The following values are all machine-learning estimates of the named functional's results, rather than calculations or measurements. Some random noise has been added.

Property: binding energy of the added interstitial; system: silicon containing one O atom in an interstitial position attached to a complex of one vacancy and four Sb on adjoining lattice sites (remark: all defects neutral); ML-estimated HSE06 value: 1.1 eV.
The ML-estimated HSE06 result for the pair binding energy (energy of the isolated neutral defects minus that of the neutral pair) of Zr on the Ge sublattice paired with one O atom in place of a host Ge atom at nearest-neighbour distance in SiGe, ordered as zinc blende (the real alloy is random) is about 1.68 eV.
The entry for an interstitial Cr atom at the junction of Gd and SiGe(001) (remark: an idealized interface) records the ML-estimated r2SCAN segregation energy (final minus initial energy as the dopant leaves the semiconductor interior for the best interface site) as about -4.0 eV.
What does ML-estimated HSE06 give for the neutral-state binding energy of a defect pair in SiGe, ordered as zinc blende (the real alloy is random) with an interstitial Al atom next to Re substituting for Si? 2.51 eV.
When the nearest-neighbour configuration of a single Co atom replacing Si and the N_i defect in SiC (P63mc) is treated with ML-estimated HSE06, the neutral-pair binding energy is 2.1 eV.
We consider a layer of Al(111) on a substrate of TiSi2(010) (C49 structure) with B at 0.94 monolayer coverage sandwiched between them (remark: this method has passed no lab check, and failed one on pairs that react), for which the ML-estimated r2SCAN+rVV10 relaxed work of separation (cost per unit area of detaching the film, with the impurity on the more favourable face) is about 2.5 J/m².
